A fitted model's guesses for real and hypothetical materials (not first-principles results).

titanium cobalt fluoride Ti₄Co₇F₆ (space group Im3̄m)
functional: ML-r²SCAN
hydrostatic bulk modulus: 125 GPa

intermetallic V₃Nb₃Al₂ (space group R32)
functional: ML-r²SCAN
hydrostatic bulk modulus: 154 GPa